Compound & Symmetry & System & Method & Remark & Result \\
\hline
melt-quenched amorphous 57GeO$_{2}$-35.5MgO-7.5Sc$_{2}$O$_{3}$ (mol%) & - & - & ML-hybrid DFT (HSE06) & a learned potential made the glass & predicted band gap E$_{g}$ including band-tail states 4.71 eV \\
Zr$_{3}$Ge$_{2}$ & P4/mbm, #127 & (211) facet & ML-RPBE & - & DFT-RPBE adsorption energy E$_{ads}$ of O -2.93 eV \\
Li2BaSiO4 & Pc & - & ML-GW (G0W0@r2SCAN) & - & predicted band-gap energy 7.74 eV \\
Fe(110) on Al-ended Ti2AlC(0001) (211 MAX structure) & - & - & ML-r2SCAN+rVV10 & this method failed a lab check & ideal work of separation (W$_{sep}$) 3.87 J/m^2 \\
amorphous As13Se60Te27 & - & - & an ML model of a learned potential & - & dens. 4.70 g/cm³ \\
Zr3Hg & Pm-3n & - & ML-PBEsol + spin-orbit coupling & - & intrinsic resistivity at 300 K 32.1 μΩ-cm \\
Pd$_{6}$Ba$_{2}$BP & P6/mmm, #191 & - & ML-DFT (r2SCAN) & - & predicted band-gap energy 0.00 eV \\
melt-quenched amorphous 43.4Nb$_{2}$O$_{5}$-23.9Ta$_{2}$O$_{5}$-23ZrO$_{2}$-9.7Ga$_{2}$O$_{3}$ (mol%) & - & - & ML-DFT (r2SCAN) & a learned potential made the glass & zero-frequency dielectric constant 19.7 \\